Output of a DFT surrogate for possibly hypothetical materials (not simulated directly):

trigonal TiMnNbTe4S2 (P-3m1) by ML-r²SCAN+rVV10 => spin polarisation at Fermi level 35 %
cubic VRhNiIn (F-43m) by ML-DFT (r2SCAN) => spin polarisation at Fermi level 40 %